Estimates from a network trained on simulations for possibly hypothetical materials.

ML-r2SCAN+rVV10 with HSE06 band edges run on Au(111) [Fm-3m] on a CaGeN2(110) [I-42d] substrate (remark: this method failed a lab check) finished: n-type Schottky barrier height = 2.71 eV
ML-r2SCAN+rVV10 with HSE06 band edges run on Sn(110) [I41/amd] on a Si2N2O(010) [Cmc21] substrate (remark: this method failed a lab check) finished: n-type Schottky barrier height = 4.32 eV
ML-r2SCAN+rVV10 with HSE06 band edges run on Mo2N(101) [I41/amd] on a SnS2(0001) [P-3m1] substrate (remark: this method failed a lab check) finished: n-type Schottky barrier height = 0.61 eV
ML-r2SCAN+rVV10 with HSE06 band edges run on Cmcm HfGe2(001) on Amm2 SrNb6O16(010) (remark: this method failed a lab check) finished: n-type Schottky barrier height = 0.05 eV
ML-r2SCAN+rVV10 with HSE06 band edges run on C2/m TaSb2(20-1) on R-3m NaScO2(10-14) (remark: this method failed a lab check) finished: n-type Schottky barrier height = 3.41 eV
ML-r2SCAN+rVV10 with HSE06 band edges run on V6Si5(010) [Ibam] on a Bi2S3(100) [Pnma] substrate (remark: this method failed a lab check) finished: n-type Schottky barrier height = 0.01 eV
ML-r2SCAN+rVV10 with HSE06 band edges run on Ti(0001) [P63/mmc] on a MoO3(100) [Pnma] substrate (remark: this method failed a lab check) finished: n-type Schottky barrier height = 0.17 eV
ML-r2SCAN+rVV10 with HSE06 band edges run on Au(110) [Fm-3m] on a GaSb(110) [F-43m] substrate (remark: this method failed a lab check) finished: n-type Schottky barrier height = 0.53 eV
ML-r2SCAN+rVV10 with HSE06 band edges run on P-3m1 Ta2C(10-10) on P63/mmc InSe(0001) (remark: this method failed a lab check) finished: n-type Schottky barrier height = 0.67 eV
ML-r2SCAN+rVV10 with HSE06 band edges run on Fm-3m Cu(110) on Pnma GeSe(100) (remark: this method failed a lab check) finished: n-type Schottky barrier height = 0.53 eV
ML-r2SCAN+rVV10 with HSE06 band edges run on I4/mmm TiAl3(101) on Pm-3m BaZrO3(100), fit 2 (remark: this method failed a lab check) finished: n-type Schottky barrier height = 0.76 eV
ML-r2SCAN+rVV10 with HSE06 band edges run on Mo(110) [Im-3m] on a SrAs(10-10) [P-62m] substrate, lattice match 2 (remark: this method failed a lab check) finished: n-type Schottky barrier height = -0.10 eV